Approximate values from a learned model (not simulated directly):

crystal & space group & case & functional & remark & result \\
\hline
Sc3Cu2Mg & P-3m1 & (01-13) surface & ML-r2SCAN meta-GGA & - & surface energy 1.33 J/m² \\
Cs$_{4}$TeO$_{5}$ & I4 & - & ML-r2SCAN meta-GGA & - & hole effective mass 14.4 m_0 \\
amorphous Nb0.8Y0.2O2.3 on 4H-SiC & - & - & ML-r²SCAN with hybrid band edges & a learned potential made the glass; this method failed a lab check & conduction band offset (insulator relative to the semiconductor) -0.22 eV \\
WTa$_{2}$Se$_{2}$S$_{4}$ & P3m1 & - & ML-r²SCAN+rVV10 & - & ΔE$_{f}$ -0.98 eV atom⁻¹ \\
TiC & Pm-3m & - & ML-r2SCAN meta-GGA & - & predicted band gap E$_{g}$ 0.00 eV \\
bilayer AgI & - & - & ML-r²SCAN+rVV10 & this method failed a lab check & W$_{sep}$ 0.240 J/m² \\
NiAl(110) on Si2N2O(110) (sinoite structure) & - & - & ML-r²SCAN+rVV10 with HSE06 band edges & - & n-type SBH 4.05 eV \\
amorphous silicon magnesium boron oxide (Mg/(Si+Mg+B) = 0.3, B/(Si+Mg+B) = 0.25) & - & - & ML-r²SCAN+rVV10 & a learned potential made the glass & ΔE$_{form}$ -2.87 eV atom⁻¹ \\